Crystal, Symmetry, Case, Functional, Result
Li6Mg3SnGe2S12, P-42m, -, ML-r²SCAN+rVV10, bulk modulus B_0 42.8 GPa
tetragonal ordered Sr0.5Ca0.5ZnF4, "I-4, No. 82", T = 300 K, ML-DFT-r2SCAN, monoisotopic lattice thermal conductivity 1.62 W m⁻¹ K⁻¹